ML-DFT-r2SCAN gives CsBeF3 (P212121) a splitting between the lowest and second-lowest conduction bands of 1.01 eV.

ML-r2SCAN+rVV10 gives N₁₂H₉FOS₂ (P2₁) a splitting between the lowest and second-lowest conduction bands of 0.02 eV.

ML-DFT-r2SCAN gives SbV₇O₁₉ (P1̄) a splitting between the lowest and second-lowest conduction bands of 0.15 eV.

ML-r2SCAN+rVV10 gives SbHCl₆ (P1̄) a splitting between the lowest and second-lowest conduction bands of 2.98 eV.

ML-r2SCAN+rVV10 gives InCs₃P₂ (P1̄) a splitting between the lowest and second-lowest conduction bands of 0.49 eV.

ML-r2SCAN+rVV10 gives Na₅HCl₄ (I4/mmm) a splitting between the lowest and second-lowest conduction bands of 0.87 eV.

ML-r2SCAN+rVV10 predicts that SnK₂IBr₅ (I4mm) has a splitting between the lowest and second-lowest conduction bands of 3.84 eV.

ML-DFT-r2SCAN gives RhZnAgF₆ (P4₂nm) a splitting between the lowest and second-lowest conduction bands of 0.01 eV.

ML-r2SCAN+rVV10 gives Na₅ICl₄ (I4/mmm) a splitting between the lowest and second-lowest conduction bands of 1.20 eV.

ML-DFT-r2SCAN predicts that Ti₂CaSr₄C₃N₁₀ (C2/m) has a splitting between the lowest and second-lowest conduction bands of 0.22 eV.

ML-DFT-r2SCAN predicts that Ga₂Mg₃Ge₄O₁₄ (C2) has a splitting between the lowest and second-lowest conduction bands of 2.48 eV.

ML-r2SCAN+rVV10 gives SnAg₂Rb₂Se₄ (P1̄) a splitting between the lowest and second-lowest conduction bands of 0.95 eV.

ML-DFT-r2SCAN predicts that Nb₂Sr₂O₇ (Ima2) has a splitting between the lowest and second-lowest conduction bands of 0.06 eV.

ML-DFT-r2SCAN predicts that BiCo₃Sb₄O₁₆ (P3̄) has a splitting between the lowest and second-lowest conduction bands of 0.09 eV.

ML-DFT-r2SCAN gives Sr3Lu2O5Se (P4/mmm) a splitting between the lowest and second-lowest conduction bands of 0.62 eV.

ML-DFT-r2SCAN predicts that WSmN₃ (Pc) has a splitting between the lowest and second-lowest conduction bands of 0.65 eV.

ML-DFT-r2SCAN gives CeMgPN (R-3m) a splitting between the lowest and second-lowest conduction bands of 0.06 eV.

ML-r2SCAN+rVV10 gives CuBiP₂S₆ (R3̄) a splitting between the lowest and second-lowest conduction bands of 0.33 eV.

ML-DFT-r2SCAN gives NaAsS₂ (Cc) a splitting between the lowest and second-lowest conduction bands of 0.39 eV.

ML-DFT-r2SCAN gives La₃TlO₆ (R3̄) a splitting between the lowest and second-lowest conduction bands of 1.24 eV.

ML-DFT-r2SCAN gives KCsN₆ (I4/mcm) a splitting between the lowest and second-lowest conduction bands of 0.09 eV.

ML-DFT-r2SCAN predicts that Cu₃Ho₃Sb₄ (I4̄3d) has a splitting between the lowest and second-lowest conduction bands of 0.03 eV.

ML-DFT-r2SCAN gives GeNiC₄N₄ (P4₂/mcm) a splitting between the lowest and second-lowest conduction bands of 0.02 eV.

ML-r2SCAN+rVV10 gives Sr2GeSe3 (Immm) a splitting between the lowest and second-lowest conduction bands of 0.98 eV.